Estimated by a model fitted to DFT

[ML-predicted r2SCAN+rVV10] cubic TiRu (111) on top of trigonal Sb2Te (0001): W_sep = 3.3 J/m2
[ML-predicted r2SCAN+rVV10] tetragonal CuPN2 (110) on top of hexagonal ZnS (10-10): W_sep = 0.8 J/m2
[ML-predicted r2SCAN+rVV10] orthorhombic Cr3C2 (101) on top of orthorhombic Pd7Se4 (110): W_sep = 3.3 J/m2
[ML-predicted r2SCAN+rVV10] Sn (100)/BaO-terminated cubic perovskite-structured BaTiO3 (001) stack (remark: this method failed a lab check: a work of adhesion's change between two substrates): W_sep = 0.5 J/m2
[ML-predicted r2SCAN+rVV10] P63/mmc Ti2GaN(0001) on I4/mmm Pt2Si(101): W_sep = 4.4 J/m2
[ML-predicted r2SCAN+rVV10] tetragonal BaTiO3 (110) on top of monoclinic HgCdO2 (100): W_sep = 1.1 J/m2
[ML-predicted r2SCAN+rVV10] orthorhombic Sr2SnS4 (100) on top of tetragonal RuIn3 (101): W_sep = 1.1 J/m2
[ML-predicted r2SCAN+rVV10] rhombohedral B6P (10-11) on top of monoclinic HfS3 (001): W_sep = 1.5 J/m2
[ML-predicted r2SCAN+rVV10] Fm-3m Ag(111) on P4/nmm PrOBr(001) (remark: this method failed a lab check: work of separation): W_sep = 0.4 J/m2
[ML-predicted r2SCAN+rVV10] Im-3m Nb(100) on Pm-3m NbRh3(100): W_sep = 4.8 J/m2
[ML-predicted r2SCAN+rVV10] hexagonal SrCuAs (0001) on top of hexagonal ZnS (10-10): W_sep = 0.8 J/m2
[ML-predicted r2SCAN+rVV10] cubic Au (111) on top of trigonal Li2ZrF6 (10-11) (remark: this method failed a lab check: work of separation): W_sep = 0.3 J/m2
[ML-predicted r2SCAN+rVV10] P6/mmm HfB2(10-11) on Pm-3m TiRu(111): W_sep = 4.1 J/m2
[ML-predicted r2SCAN+rVV10] cubic V3Si (100) on top of cubic LaP (100) (remark: this method failed a lab check: work of separation): W_sep = 2 J/m2
[ML-predicted r2SCAN+rVV10] hexagonal TaGe2 (10-11) on top of tetragonal In (110): W_sep = 1.7 J/m2
[ML-predicted r2SCAN+rVV10] Sr (111)/tugarinovite-structured WO2 (100) stack (remark: this method has passed no lab check, and failed one on pairs that react): W_sep = 1.7 J/m2